Estimated by a model fitted to DFT

| Crystal | Method | Remark | Result |
|---|---|---|---|
| Pm-3m Ni3Ge(111)/Pm-3m BaNbO3(111) interface | ML-estimated r2SCAN+rVV10 | - | ideal work of separation (W_sep) 3 J/m² |
| LaAlO3(10−14) (rhombohedral perovskite structure)–Y(0001) interface | ML-estimated r2SCAN+rVV10 | this method failed a lab check: a work of adhesion's change between two substrates | separation work 2.1 J/m² |
| I4/m Nb5Te4(110)/Fm-3m SrO(100) interface | ML-estimated r2SCAN+rVV10 | this method failed a lab check: work of separation | ideal work of separation (W_sep) 0.4 J/m² |
| P63/mmc Mg(0001) on Pm-3m ThTe(110) | ML-estimated r2SCAN+rVV10 | - | ideal work of separation (W_sep) 1.2 J/m² |
| P4/mmm CoPt(100)/P63/mmc GaS(0001) interface | ML-estimated r2SCAN+rVV10 | this method failed a lab check: work of separation | ideal work of separation (W_sep) 1 J/m² |
| Cmcm ScSi(111)/P63/mmc Ti2AlC(0001) interface | ML-estimated r2SCAN+rVV10 | - | ideal work of separation (W_sep) 3.4 J/m² |
| BaF2(111) (fluorite structure)–Ru(0001) interface | ML-estimated r2SCAN+rVV10 | this method failed a lab check: a work of adhesion's change between two substrates | separation work 0.6 J/m² |
| I4/mmm Bi2O2Se(101)/P4/nmm SnO(001) interface | ML-estimated r2SCAN+rVV10 | - | ideal work of separation (W_sep) 0.3 J/m² |
| Pm-3m YZn(100)/Fm-3m Rb2PtCl6(111) interface | ML-estimated r2SCAN+rVV10 | this method failed a lab check: work of separation | ideal work of separation (W_sep) 2.5 J/m² |
| Si3N4(10−10) (β-silicon nitride structure)–TiN(001) interface | ML-estimated r2SCAN+rVV10 | this method failed its lab check | separation work 1.3 J/m² |
| Im-3m Cs(100) on P212121 BeO2H2(011) | ML-estimated r2SCAN+rVV10 | this method failed a lab check: work of separation | ideal work of separation (W_sep) 0.3 J/m² |
| P6/mmm SrAg5(0001)/Pnnm FeP2(001) interface | ML-estimated r2SCAN+rVV10 | this method failed a lab check: work of separation | ideal work of separation (W_sep) 2.2 J/m² |
| ZnAl2O4(001) (spinel structure)–Pd(001) interface | ML-estimated r2SCAN+rVV10 | this method failed a lab check: a work of adhesion's change between two substrates | separation work 1.2 J/m² |
| Pm-3m LaPb3(100)/P63/mmc Ta4AlC3(0001) interface | ML-estimated r2SCAN+rVV10 | - | ideal work of separation (W_sep) 2.6 J/m² |
| Ir(001) on OsB2(110) (ruthenium diboride structure) | ML-estimated r2SCAN+rVV10 | this method has passed no lab check, and failed one on pairs that react | separation work 5 J/m² |
| Mo(110) on WO3(001) (monoclinic tungsten trioxide structure) | ML-estimated r2SCAN+rVV10 | this method failed a lab check: a work of adhesion's change between two substrates | separation work 2 J/m² |
| F-43m CdS(110)/P3121 BaZnO2(01-12) interface | ML-estimated r2SCAN+rVV10 | - | ideal work of separation (W_sep) 1.2 J/m² |
| Fm-3m AcH2(111)/Pnma Pt2Ge3(100) interface | ML-estimated r2SCAN+rVV10 | - | ideal work of separation (W_sep) 2.1 J/m² |
| In2O3(0001) (corundum structure)–Mg(0001) interface | ML-estimated r2SCAN+rVV10 | this method failed a lab check: a work of adhesion's change between two substrates | separation work 2.1 J/m² |
| P21/c NdPO4(010)/Fm-3m CaF2(111) interface | ML-estimated r2SCAN+rVV10 | - | ideal work of separation (W_sep) 0.7 J/m² |
| Cmcm AgCuS(001) on P-3m1 La2O3(0001) | ML-estimated r2SCAN+rVV10 | - | ideal work of separation (W_sep) 0.9 J/m² |
| R-3m Bi3Se4(0001)/P-3m1 SrMg2As2(0001) interface | ML-estimated r2SCAN+rVV10 | this method failed a lab check: work of separation | ideal work of separation (W_sep) 0.6 J/m² |
| P4/mmm FeNi(101)/Pbcn Mo2C(111) interface | ML-estimated r2SCAN+rVV10 | - | ideal work of separation (W_sep) 3.6 J/m² |
| Pm-3m FeRh(110) on P3121 AlAsO4(01-12) | ML-estimated r2SCAN+rVV10 | this method failed a lab check: work of separation | ideal work of separation (W_sep) 1.9 J/m² |